Machine-learned estimates follow: all values approximate what the named method would give, and none is a calculation or measurement. Some random noise has been added.

In this work, the dopant segregation energy (positive if the dopant prefers the semiconductor interior to every interface site) for the W_i defect at the interface of Si(001) with an overlayer of Ca (fcc) (remark: an idealized interface) at the ML-estimated r2SCAN meta-GGA level is about -1.8 eV.
We consider interstitial Cl attached to the S4V complex in Si (remark: all defects neutral), for which the ML-estimated HSE06 hybrid DFT stepwise interstitial binding energy is 2.14 eV.
According to ML-estimated HSE06 hybrid DFT, the pair binding energy (energy released on pairing) for neutral defects for Br on O's site next to Sb on Ge's site in alpha-quartz GeO2 (P3121) equals 0.62 eV.
Result for substitutional iron adjacent to chromium in an interstitial position (Fe$_\text{Ge}$–Cr$_\text{i}$) in α-Ge, ML-estimated HSE06 hybrid DFT level, E$_{b}$ for neutral pair from neutral constituents (positive if bound): 2.7 eV.
For the association energy for neutral pair from neutral constituents (> 0 is attractive) for the Ca_Si–Br_Ge center in zinc-blende SiGe (ordered alloy structure), the ML-estimated HSE06 hybrid DFT value is 3.4 eV.
Q: What is the ML-estimated r2SCAN meta-GGA relaxed work of separation (impurity left on the energetically preferred surface) for the Pd(111)/Pt-ended PtCoO2(0001) junction incorporating O at 12.5 atoms per nm² (remark: not checked against measurements)? A: about 2.4 J m⁻².
Checked the ML-estimated HSE06 hybrid DFT pairing energy for neutral defects (positive if bound) for the tantalum–carbon complex (Ta_i–C_i) in CdTe and got 4.1 eV.
According to ML-estimated HSE06 hybrid DFT, the binding energy (positive if they attract) (between neutral defects) for the complex formed by a substitutional P impurity at the Ti site and an interstitial Ni atom (P_Ti–Ni_i) in tetragonal O3SrTi equals 1.73 eV.
The ML-estimated r2SCAN meta-GGA result for the solute segregation energy (energy with the dopant at its preferred interface site less that with it in the semiconductor) of the Mo_i defect at the interface of Nb5Si3 on SiGe(001) (remark: an idealized interface) is -2.9 eV.
Within the ML-estimated HSE06 hybrid DFT approximation, the E$_{bind}$ for neutral pair from neutral constituents (isolated defects minus complex) for Te on O's site next to interstitial Li in anatase TiO2 (I41/amd) takes the value about 0.0 eV.
